| crystal | symmetry | method | interband ε2 (1.25 eV) |
|---|---|---|---|
| rhombohedral Ca₃Pd₈Te | R3m, No. 160 | ML-r²SCAN | 28.5 |
| orthorhombic Mg₄IrAl₂ | Amm2, No. 38 | ML-r²SCAN | 32.8 |
| orthorhombic TmVGe | Pnma, No. 62 | ML-r²SCAN | 19.9 |
| monoclinic HfCoRh₄ | C2/m, No. 12 | ML-r²SCAN | 51.6 |